Bi2S3 (100) [Pnma] on top of HfS3 (001) [P2_1/m] | ML-r²SCAN+rVV10 with HSE06 band edges | valence offset (film less substrate) 0.60 eV
BaF2 (111) [Fm-3m] on top of HfO2 (111) [Fm-3m] | ML-r²SCAN+rVV10 with HSE06 band edges | valence offset (film less substrate) -2.66 eV
CaHI (001) [P4/nmm] on top of MgH2 (100) [P4_2/mnm], fit 2 | ML-r²SCAN+rVV10 with HSE06 band edges | valence offset (film less substrate) 0.54 eV
InAs (110) [F-43m] on top of FeF2 (101) [P4_2/mnm] | ML-r²SCAN+rVV10 with HSE06 band edges | valence offset (film less substrate) 0.94 eV
LaScO3 (100) [Pnma] on top of SnF3 (110) [Fm-3m] | ML-r²SCAN+rVV10 with HSE06 band edges | valence offset (film less substrate) -0.06 eV
F-43m ZnS(110) on F-43m SiGe(110) | ML-r²SCAN+rVV10 with HSE06 band edges | valence offset (film less substrate) -2.05 eV
Pnma YF3(010) on Ia-3 La2O3(110) | ML-r²SCAN+rVV10 with HSE06 band edges | valence offset (film less substrate) -3.91 eV
I-42d AgGaTe2(101) on P42/nmc HfO2(101) | ML-r²SCAN+rVV10 with HSE06 band edges | valence offset (film less substrate) 3.46 eV
Fm-3m Ar(110) on P-3m1 SrZn2As2(0001) | ML-r²SCAN+rVV10 with HSE06 band edges | valence offset (film less substrate) -6.53 eV
MoO3 (100) [Pnma] on top of Ba4Ta2O9 (0001) [P6_3/m] | ML-r²SCAN+rVV10 with HSE06 band edges | valence offset (film less substrate) -2.24 eV
KTbS2 (10-11) [R-3m] on top of BAs (110) [F-43m] | ML-r²SCAN+rVV10 with HSE06 band edges (remark: 4f levels left out) | valence offset (film less substrate) -1.25 eV
SrCu2O2 (101) [I4_1/amd] on top of CdS (111)A [F-43m] | ML-r²SCAN+rVV10 with HSE06 band edges | valence offset (film less substrate) 0.52 eV
AgSbF6 (110) [Ia-3] on top of ZnSe (111)A [F-43m], fit 2 | ML-r²SCAN+rVV10 with HSE06 band edges | valence offset (film less substrate) -1.87 eV
I4/mmm CaO2(001) on Pmc21 ScAlN2(110) [wurtzite (10-10)] | ML-r²SCAN+rVV10 with HSE06 band edges | valence offset (film less substrate) -1.32 eV
KYS2 (10-11) [R-3m] on top of Sb2Te3 (0001) [R-3m] | ML-r²SCAN+rVV10 with HSE06 band edges | valence offset (film less substrate) -0.97 eV
P-4m2 InGaP2(001) [zincblende (100)] on F-43m InP(110) | ML-r²SCAN+rVV10 with HSE06 band edges | valence offset (film less substrate) 0.08 eV
Bi2O2S (021) [Pnnm] on top of MoTe2 (0001) [P6_3/mmc] | ML-r²SCAN+rVV10 with HSE06 band edges | valence offset (film less substrate) -0.22 eV
Pa-3 ZnSe2(110) on F-43m AlP(110) | ML-r²SCAN+rVV10 with HSE06 band edges | valence offset (film less substrate) 0.74 eV
Hg2GeSe4 (001) [I-4] on top of Ge (110) [Fd-3m] | ML-r²SCAN+rVV10 with HSE06 band edges | valence offset (film less substrate) -1.13 eV
CaO (100) [Fm-3m] on top of ZrOS (100) [P2_13], fit 3 | ML-r²SCAN+rVV10 with HSE06 band edges | valence offset (film less substrate) -1.12 eV
NaBr (100) [Fm-3m] on top of NaCl (100) [Fm-3m] | ML-r²SCAN+rVV10 with HSE06 band edges | valence offset (film less substrate) 0.96 eV
P63/mmc WS2(0001) on P63/mmc GaS(0001) | ML-r²SCAN+rVV10 with HSE06 band edges | valence offset (film less substrate) 0.68 eV
CdS (11-20) [P6_3mc] on top of Si (100) [Fd-3m] | ML-r²SCAN+rVV10 with HSE06 band edges | valence offset (film less substrate) -1.40 eV
WS2 (0001) [P6_3/mmc] on top of RbH (100) [Fm-3m] | ML-r²SCAN+rVV10 with HSE06 band edges | valence offset (film less substrate) -0.56 eV
InAs (110) [F-43m] on top of Ca2ZnN2 (001) [I4/mmm] | ML-r²SCAN+rVV10 with HSE06 band edges | valence offset (film less substrate) -0.29 eV
CaZrO3 (100) [Pnma] on top of WSe2 (0001) [P6_3/mmc] | ML-r²SCAN+rVV10 with HSE06 band edges | valence offset (film less substrate) -2.24 eV
ZnF2 (100) [P4_2/mnm] on top of SiO2 (10-11) [P3_221], fit 2 | ML-r²SCAN+rVV10 with HSE06 band edges | valence offset (film less substrate) -0.68 eV
Gd2O3 (110) [Ia-3] on top of La2O2Se (0001) [P-3m1] | ML-r²SCAN+rVV10 with HSE06 band edges (remark: 4f levels left out) | valence offset (film less substrate) -1.79 eV
P-3m1 CaI2(0001) on R-3c Al2O3(11-23), fit 2 | ML-r²SCAN+rVV10 with HSE06 band edges | valence offset (film less substrate) 0.14 eV
P41212 SiO2(100) on R-3m RbYS2(10-14) | ML-r²SCAN+rVV10 with HSE06 band edges | valence offset (film less substrate) -2.66 eV
BiS2 (10-1) [C2/m] on top of Cu2ZnGeTe4 (001) [I-4] | ML-r²SCAN+rVV10 with HSE06 band edges | valence offset (film less substrate) -0.90 eV
Pmc21 AlGaN2(010) [wurtzite (10-10)] on R-3m Bi2Te2Se(0001) | ML-r²SCAN+rVV10 with HSE06 band edges | valence offset (film less substrate) -1.06 eV